A fitted model's guesses for real and hypothetical materials.

formula  space group  system  method  remark  result
NaAlGe₂O₆  C2/c, #15  V_Ge  ML-HSE  further charges may be stable  (1+/0) CTL above the VBM 1.73 eV
Sr₃Ca₂Ti₃GeO₁₂  P6₃/mmc, #194  -  ML-r²SCAN  -  effective mass (holes) 1.63 m_0
Ta₄Ru₅Sn  P6₃/m, #176  -  ML-r²SCAN  -  plasma energy 2.61 eV
YCo₂P₂C  I4/mmm, #139  (001)-oriented surface  ML-r²SCAN  -  work function φ 3.44 eV
BAs(001) covered by Mo₂B  -  -  ML-r2SCAN with HSE06 band edges  this method failed a lab check  n-type SBH 1.25 eV
amorphous La63Si22Ta15 oxide  -  -  ML-r²SCAN  a learned potential made the glass  εs 19.5
In₀.₃₇₅Al₀.₄₃₇₅Ga₀.₁₈₇₅As/In₀.₆₈₇₅Al₀.₀₆₂₅Ga₀.₂₅As heterostructure (substrate: GaAs(110))  -  -  ML-HSE06+SOC  this method failed a lab check  valence band offset Ev(In₀.₃₇₅Al₀.₄₃₇₅Ga₀.₁₈₇₅As) − Ev(In₀.₆₈₇₅Al₀.₀₆₂₅Ga₀.₂₅As) -0.32 eV
Ir  Fm3̄m, #225  niobium dissolved at low concentration  ML-r²SCAN  -  E_sol relative to the pure solute element -2.17 eV
In₀.₄₃₇₅Ga₀.₅₆₂₅As/Si₀.₄₀₆₂₅Ge₀.₅₉₃₇₅ heterostructure (substrate: In₀.₉₃₇₅Al₀.₀₆₂₅P(001))  -  -  ML-HSE06+SOC  this method failed a lab check  valence band offset Ev(In₀.₄₃₇₅Ga₀.₅₆₂₅As) − Ev(Si₀.₄₀₆₂₅Ge₀.₅₉₃₇₅) -0.36 eV
InAlP₂(001) covered by MgLa  -  -  ML-r2SCAN with HSE06 band edges  this method failed a lab check  n-type SBH 0.72 eV
Ta₄TeMo₃O₂₂  P2₁/c, #14  -  ML-HSE  -  estimated VBM–CBM gap 3.59 eV
WSeS  R3m  interstitial Se, in the growth that favours it most  ML-r2SCAN+rVV10 with HSE06 band edges  further charges may be stable  ΔHf (EF = E_VBM + Eg/2) 3.95 eV
amorphous Y62Hf35La3 oxide  -  -  ML-r2SCAN+rVV10  a learned potential made the glass  ΔE_form -3.77 eV/atom
CaSi(PO₄)₂  C2/m, #12  calcium vacancy diffusion, ion charge: 2, path: the easiest  ML-HSE06 on a learned potential's paths  -  migration energy ΔEm 2.05 eV
monolayer PdS2 on Sc(0001)  -  -  ML-r2SCAN+rVV10 with HSE06 band edges  this method failed a lab check  n-type SBH 1.25 eV
Na2MgB4N4O20  I41/a  -  ML-r²SCAN  -  effective mass of electrons 17.7 m_0